Values estimated by a neural network for materials that may not exist (not calculations):

We ran ML-r2SCAN meta-GGA on a neutral S vacancy in Cu5Sn2S7 (C2, No. 5) (S-rich) and found that its formation energy E_f is 1.4 eV.
When a neutral Al vacancy in Sc3HfIr8Al4 (Pm-3m, No. 221) (Al-rich) is calculated with ML-r2SCAN meta-GGA, the formation energy E_f is 3.5 eV.
When a neutral O vacancy in GeIn4O7 (C2/c, No. 15) (O-rich) is calculated with ML-r2SCAN meta-GGA, the formation energy E_f is 3.2 eV.
We ran ML-r2SCAN meta-GGA on a neutral Ti vacancy in TiIn2Sn (Pmma) (Ti-rich) and found that its formation energy E_f is 0.8 eV.
We ran ML-r2SCAN meta-GGA on a neutral In vacancy in BaFeIn2 (P4/mmm) (In-rich) and found that its formation energy E_f is 1.2 eV.
We ran ML-r2SCAN meta-GGA on a neutral Mn vacancy in MnCo4Ga3 (Fmm2, No. 42) (Mn-rich) and found that its formation energy E_f is 1.0 eV.
When a neutral Ge vacancy in Y2GeS (Cmcm, No. 63) (Ge-rich) is calculated with ML-r2SCAN meta-GGA, the formation energy E_f is 2.5 eV.
When a neutral O vacancy in W7SeO24 (P1, No. 1) (O-rich) is calculated with ML-r2SCAN meta-GGA, the formation energy E_f is 1.1 eV.
When a neutral N vacancy in BaSi7N10 (Pc) (N-rich) is calculated with ML-r2SCAN meta-GGA, the formation energy E_f is 4.9 eV.
We ran ML-r2SCAN+rVV10 on a neutral S vacancy in BiSbS3 (Pnma, No. 62) (S-rich) and found that its formation energy E_f is 1.7 eV.
We ran ML-r2SCAN meta-GGA on a neutral Ge vacancy in LaAu2Ge2 (P4/nmm, No. 129) (Ge-rich) and found that its formation energy E_f is 0.6 eV.
We ran ML-r2SCAN+rVV10 on a neutral Se vacancy in OsAsSe (P21/c) (Se-rich) and found that its formation energy E_f is 4.6 eV.
When a neutral O vacancy in Ba4Nb2O9 (C2221) (O-rich) is calculated with ML-r2SCAN meta-GGA, the formation energy E_f is 5.8 eV.
When a neutral Na vacancy in sodium zinc orthosilicate (Na2ZnSiO4) (Pc, No. 7) (Na-rich) is calculated with ML-r2SCAN meta-GGA, the formation energy E_f is 4.8 eV.
When a neutral O vacancy in YbZn2(PO4)2 (P-1, No. 2) (O-rich) is calculated with ML-r2SCAN meta-GGA, the formation energy E_f is 4.1 eV.
When a neutral O vacancy in VGa2RuO6 (Pnma) (O-rich) is calculated with ML-r2SCAN meta-GGA, the formation energy E_f is 4.3 eV.
We ran ML-r2SCAN+rVV10 on a neutral Ba vacancy in barium triselenide (BaSe3) (Cmce, No. 64) (Ba-rich) and found that its formation energy E_f is 6.6 eV.
When a neutral N vacancy in Th2N2Se (P-3m1, No. 164) (N-rich) is calculated with ML-r2SCAN meta-GGA, the formation energy E_f is 4.0 eV.
When a neutral N vacancy in Al2SiCN2 (Cmc21, No. 36) (N-rich) is calculated with ML-r2SCAN meta-GGA, the formation energy E_f is 5.9 eV.
When a neutral O vacancy in Sr3SiO (P63/mmc, No. 194) (O-rich) is calculated with ML-r2SCAN meta-GGA, the formation energy E_f is 7.0 eV.
When a neutral Mg vacancy in magnesium orthostannate (Mg2SnO4) (Cmmm, No. 65) (Mg-rich) is calculated with ML-r2SCAN meta-GGA, the formation energy E_f is 9.1 eV.
We ran ML-r2SCAN meta-GGA on a neutral Al vacancy in silver aluminum oxide (AgAlO2) (R-3m, No. 166) (Al-rich) and found that its formation energy E_f is 11.8 eV.
When a neutral O vacancy in C16H19IO3S (P-1, No. 2) (O-rich) is calculated with ML-r2SCAN+rVV10, the formation energy E_f is 2.0 eV.
We ran ML-r2SCAN+rVV10 on a neutral Ag vacancy in LiTl5Ag4S10 (Pc, No. 7) (Ag-rich) and found that its formation energy E_f is 1.1 eV.
We ran ML-r2SCAN meta-GGA on a neutral Bi vacancy in NiAu3Bi8 (R-3) (Bi-rich) and found that its formation energy E_f is 1.0 eV.
When a neutral N vacancy in ZnPbN2 (Pna21) (N-rich) is calculated with ML-r2SCAN meta-GGA, the formation energy E_f is 0.0 eV.
When a neutral Mg vacancy in Pd6Mg2Si (P-62m) (Mg-rich) is calculated with ML-r2SCAN meta-GGA, the formation energy E_f is 2.7 eV.
We ran ML-r2SCAN+U on a neutral Se vacancy in Gd2Mo3Se12 (C2/c, No. 15) (Se-rich) and found that its formation energy E_f is 1.4 eV.
We ran ML-r2SCAN+rVV10 on a neutral Sc vacancy in Sc4AsTe3 (I4/mmm, No. 139) (Sc-rich) and found that its formation energy E_f is 0.6 eV.
We ran ML-r2SCAN meta-GGA on a neutral C vacancy in C9H8MgN2O6 (Cc, No. 9) (C-rich) and found that its formation energy E_f is 0.7 eV.
We ran ML-r2SCAN meta-GGA on a neutral Cu vacancy in Pd3Cu4 (R-3m, No. 166) (Cu-rich) and found that its formation energy E_f is 1.1 eV.
We ran ML-r2SCAN meta-GGA on a neutral Ru vacancy in Nb6SiB2Ru18 (Fm-3m) (Ru-rich) and found that its formation energy E_f is 1.6 eV.